Q: What does ML-r²SCAN give for Li₂BiSiO₃N (010) [Cm]?
A: The γ_surf is 1.0 J/m².

Q: What does ML-r²SCAN give for MnFeO₃ (121) [Pnma]?
A: The γ_surf is 1.1 J/m².